Estimates, from a fitted model

# ML-estimated band gap energy [electron volts]; ML-estimated Debye temperature [K]; ML-estimated volume per atom [Å³]; ML-estimated linear thermal expansion coefficient [10⁻⁶/K]; ML-estimated bulk modulus [GPa]
ytterbium manganese nickel oxide (Yb2MnNiO6) = 1.58 430 10.6 10.2 181
Cu1 Gd1 P2 Se6 (No. 163) = 1.80 180 24 13.1 34.4
cesium potassium germanide (Cs0.4K0.6Ge) = 1.33 160 36 34.3 14.7
Cs5 Cu2 P4 S2 Se12 = 1.83 140 31 25.2 15.9
Cl5 Hg7 In1 Se6 = 2.18 130 27 26.5 27.5
Eu1 N2 O1 Ta1 = 1.45 420 12.5 7.6 212
Cs1.88Pb0.12TeI6 = 1.49 100 45 40.7 12.9
cadmium zinc telluride (Cd0.12Zn0.88Te) = 2.17 210 29 8.2 48.8
Ge0.9025Si0.0475Se = 1.26 210 24 14.0 33.5
gallium copper sulfide (Ga1.5Cu0.2S2.8) = 2.50 310 21 8.9 47.5
BiI0.1Br0.9 = 0.31 110 35 27.8 19.5
lithium zinc nickel fluoride (Li2Zn0.8Ni0.2F4) = 6.53 490 10.1 22.4 68
calcium zirconium sulfide (Ca2ZrS4) = 2.43 320 24 10.8 56
Ba2Ca3Hf2Al2N8 = 2.66 400 15.5 9.0 108
As1 Pb1 Se3 = 1.19 170 26 17.5 34.6
Cd3 Li2 O12 S4 = 4.97 300 13.9 15.6 40.1
Ba4 F1 O8 Sb3 = 3.21 240 20 15.1 45.6
CsAl0.3Cd4In4.7Se12 = 1.83 170 29 10.2 27.5
PBa0.1Pb0.9Se3 = 1.89 160 26 16.7 32.2
mercury cadmium selenide (Hg0.38Cd0.62Se) = 0.81 160 28 3.4 52
cesium praseodymium cadmium sulfide (Cs3Pr3Cd5S11) = 2.98 200 28 16.0 33.2
rubidium europium vanadium selenide (RbEuVSe3) = 1.16 180 28 18.1 28.5
C8 Ca1 O6 Ta4 = 1.80 410 12.6 7.2 148
Ba2As1.56Sb0.44S5 = 2.00 220 27 17.1 29.7